# Surrogate-model predictions (not simulated directly)

| Crystal | Symmetry | Method | Cohesion energy [eV atom⁻¹] |
|---|---|---|---|
| Hg3Zn3SmTbN6 | No. 1 | ML-r2SCAN | 3.38 |
| C14H17VO3 | No. 9 | ML-r2SCAN+rVV10 | 4.87 |
| Pt5Pd5Co2Mn2La2 | No. 71 | ML-r2SCAN | 5.16 |
| HfNb6O8 | Fm-3m | ML-r2SCAN | 6.97 |
| Ir4SrP12 | No. 204 | ML-r2SCAN+rVV10 | 5.13 |
| GaLaSr8As2S8 | No. 19 | ML-r2SCAN+rVV10 | 4.78 |
| Y11Pd4Cd9 | Cmmm | ML-r2SCAN | 3.55 |
| Cu2USr2S5 | No. 2 | ML-r2SCAN | 4.81 |
| NH4AmCl4 | No. 88 | ML-r2SCAN+rVV10 | 3.49 |
| RbGeClSr2 | No. 11 | ML-r2SCAN+rVV10 | 3.19 |
| Na2SrGeTa2(PO4)6 | C2/m | ML-r2SCAN | 5.76 |
| Rb2NaCo(CN)6 | P21/c | ML-r2SCAN | 5.31 |
| LaSe2 | C2/m | ML-r2SCAN+rVV10 | 5.12 |
| Pu2N2Te | No. 139 | ML-r2SCAN | 5.25 |
| Ca2O4InAl3 | Pnma | ML-r2SCAN | 5.44 |
| Ga3Ta4 | No. 62 | ML-r2SCAN | 6.06 |
| Al2Au7Mn2 | No. 12 | ML-r2SCAN | 3.71 |
| Zr2SbS2 | No. 11 | ML-r2SCAN | 5.37 |
| Mg7CdSe8 | Pnna | ML-r2SCAN | 3.45 |
| YCo3Ag2 | P6/mmm | ML-r2SCAN | 3.92 |
| GaCo2Se2 | No. 18 | ML-r2SCAN+rVV10 | 3.96 |
| MgSr3P6N12O | No. 1 | ML-r2SCAN | 5.06 |
| ZnCu3Ba4 | No. 25 | ML-r2SCAN | 2.65 |
| Mo2Mn2C | Fd-3m | ML-r2SCAN | 5.04 |
| CoRaCl4 | No. 36 | ML-r2SCAN | 3.82 |
| SrSn12Pb3Se4S12 | Pm | ML-r2SCAN+rVV10 | 3.77 |
| PdBeSe3 | No. 194 | ML-r2SCAN+rVV10 | 3.67 |
| Au2Sc2Si | No. 127 | ML-r2SCAN | 4.61 |
| ScTi5Ir5 | C2/m | ML-r2SCAN | 6.66 |
| Ca3Ti4ReAu4 | P4/mmm | ML-r2SCAN | 4.34 |
| CrAuGeTe5 | No. 6 | ML-r2SCAN+rVV10 | 3.20 |
| Sn2CuLa2 | No. 12 | ML-r2SCAN | 4.38 |